| crystal | space group | system | functional | remark | result |
|---|---|---|---|---|---|
| Ga(010)/single-layer α-In2Se3 (tetrahedral In down) junction | - | - | ML-r²SCAN+rVV10 with HSE06 band edges | this method failed a lab check | n-type barrier height 0.32 eV |
| C2H4CuN8O2 | No. 2 | - | ML-r²SCAN+rVV10 | - | m_h 9.7 mₑ |
| NaBa2AgO4 (001) | No. 123 | from the bulk band edges | ML-DFT-HSE06 | - | E_vac − E_VBM 3.49 eV |
| Nb2GaZnC | No. 62 | - | ML-DFT-r2SCAN | - | predicted energy gap 0.00 eV |
| Na3Sr2SO4F5 | No. 9 | - | ML-DFT-r2SCAN | - | average electron effective mass 0.59 mₑ |
| Zr2CuGa2 | C2/m | Cu and Ga on each other's sites, charge: 0 | ML-DFT-r2SCAN | - | formation energy of a pair of neighbouring anti-site defects 0.41 eV |
| Sc6C2N | No. 12 | neutral v_N, in the nitrogen-rich limit | ML-DFT-r2SCAN | - | formation energy E_f 4.80 eV |
| Mn11GaGe11YO36 | P1 | - | ML-DFT-HSE06 | - | enthalpy of formation -1.93 eV atom⁻¹ |
| ScAl3(110)/NdRhO3(100) | - | - | ML-r²SCAN+rVV10 with HSE06 band edges | this method failed a lab check; 4f levels left out | n-type barrier height 0.85 eV |
| ZnCuIn4S8 | Cm | - | ML-r²SCAN+rVV10 | - | enthalpy of formation -0.70 eV atom⁻¹ |
| BaHf0.75Sn0.25O3–LaYO3 heterointerface on BaSn0.75Ge0.25O3(001) | - | - | an ML model of a dielectric-dependent hybrid+SOC | this method failed a lab check | valence band offset ΔE_v (positive if lower in the second layer) -0.42 eV |
| Pd(111)/SnO(001) | - | - | ML-r²SCAN+rVV10 with HSE06 band edges | - | n-type barrier height -0.07 eV |
| ThTcSi | No. 129 | - | ML-DFT-r2SCAN | - | enthalpy of formation -0.66 eV atom⁻¹ |
| BaNi2Cu3 | No. 63 | - | ML-DFT-HSE06 | - | predicted energy gap 0.00 eV |
| Si3B2N6 (01-12) | No. 167 | - | ML-DFT-r2SCAN | - | E_vac − E_VBM 6.28 eV |
| Ag | No. 225 | single copper impurity atom | ML-DFT-r2SCAN | - | solution energy relative to the elemental solute 0.42 eV |
| DyCl(ClH) | No. 11 | (012) facet, from the bulk band edges | ML-DFT-r2SCAN | 4f levels left out | E_vac − E_VBM 7.28 eV |
| Ti2O3(01-12)/SnO2(101) | - | - | ML-r²SCAN+rVV10 with HSE06 band edges | this method failed a lab check | n-type barrier height -0.32 eV |
| MnSnMoO6 (100) | No. 102 | from the bulk band edges | ML-r²SCAN+U | - | E_vac − E_VBM 7.02 eV |
| Fe2NiCu6 | No. 69 | - | ML-DFT-r2SCAN | - | ω_p 6.09 eV |
| InVSn2 | No. 123 | Sn vacancy diffusion, path: the easiest | ML-r²SCAN on a learned potential's paths | - | barrier height for migration 0.49 eV |
| GaAl3N4 | No. 186 | O_N, growth conditions giving the lowest defect formation energy | ML-r²SCAN with HSE06 band edges | further charges may be stable | defect formation enthalpy with the Fermi energy at midgap 0.45 eV |
| amorphous S38Ge16Se46 | - | - | ML-r²SCAN+rVV10 | a learned potential made the glass | formation energy E_f -0.08 eV atom⁻¹ |
| In(HF)(HF2)F2 (-112) | No. 2 | from the bulk band edges | ML-DFT-r2SCAN | - | E_vac − E_VBM 10.49 eV |